Calculated results with some random noise added

Compound  System  Functional  Remark  Result
zinc-blende InP  Mg substituting for In next to Mg substituting for In  approximate HSE06  the host may rearrange around Mg_In–Mg_In(0)  association energy for Mg_In(-1) + Mg_In(-1) + 2 h⁺ → Mg_In–Mg_In(0) -0.15 eV
wurtzite GaN  complex of a Li_Ga substitution and a vacancy on the N site  approximate HSE06  -  binding energy of the neutral pair 3.97 eV